Estimated by a model fitted to DFT

formula & theory & interface separation energy [J/m2] \\
\hline
monoclinic Ga$_2$O$_3$(100) deposited on tetragonal ZnSnP$_2$(101) & ML-estimated r2SCAN+rVV10 & 0.57 \\